A fitted model's guesses for possibly hypothetical materials

With ML-r²SCAN+U, we obtain for UPO5H (Cmce, No. 64) a hole mass of 14.9 mₑ. With ML-r2SCAN, we obtain for the lithium actinium aluminum sulfide Li2AcAlS4 (Pa-3, No. 205) a hole mass of 1.15 mₑ.